ML-r2SCAN+rVV10 predicts that Zr<sub>8</sub>Co<sub>3</sub>Bi<sub>4</sub>Rh in No. 160 has a C<sub>abs</sub>/V of a small sphere in water (700–1350 nm) of 4.20 μm²/μm³. ML-DFT-r2SCAN predicts that BaHf<sub>6</sub>Mg<sub>2</sub>Ag<sub>2</sub>N<sub>5</sub> in No. 189 has a C<sub>abs</sub>/V of a small sphere in water (700–1350 nm) of 6.03 μm²/μm³. ML-DFT-r2SCAN predicts that Zn<sub>14</sub>SnSi in No. 187 has a C<sub>abs</sub>/V of a small sphere in water (700–1350 nm) of 1.62 μm²/μm³. ML-DFT-r2SCAN gives NiZn<sub>4</sub> in No. 87 a C<sub>abs</sub>/V of a small sphere in water (700–1350 nm) of 3.89 μm²/μm³. ML-DFT-r2SCAN predicts that Ga2Co3Er in P6/mmm, No. 191 has a C<sub>abs</sub>/V of a small sphere in water (700–1350 nm) of 5.10 μm²/μm³. ML-DFT-r2SCAN gives Co<sub>6</sub>RhPt in No. 123 a C<sub>abs</sub>/V of a small sphere in water (700–1350 nm) of 3.78 μm²/μm³. ML-DFT-r2SCAN gives Pt<sub>5</sub>Mg<sub>7</sub>Ga in No. 44 a C<sub>abs</sub>/V of a small sphere in water (700–1350 nm) of 4.04 μm²/μm³. ML-DFT-r2SCAN gives Ba<sub>2</sub>In<sub>3</sub>Al<sub>5</sub> in No. 115 a C<sub>abs</sub>/V of a small sphere in water (700–1350 nm) of 4.32 μm²/μm³. ML-DFT-r2SCAN predicts that Mn<sub>2</sub>VTe<sub>4</sub> in No. 12 has a C<sub>abs</sub>/V of a small sphere in water (700–1350 nm) of 9.3 μm²/μm³. ML-DFT-r2SCAN predicts that La<sub>2</sub>Y<sub>22</sub>Al<sub>9</sub>Pb<sub>12</sub> in No. 7 has a C<sub>abs</sub>/V of a small sphere in water (700–1350 nm) of 4.83 μm²/μm³. ML-DFT-r2SCAN gives MgCo<sub>3</sub>Rh<sub>2</sub> in No. 123 a C<sub>abs</sub>/V of a small sphere in water (700–1350 nm) of 3.97 μm²/μm³. ML-DFT-r2SCAN gives Ti<sub>2</sub>Zn<sub>3</sub>Co<sub>3</sub>Pd<sub>5</sub> in No. 129 a C<sub>abs</sub>/V of a small sphere in water (700–1350 nm) of 4.26 μm²/μm³.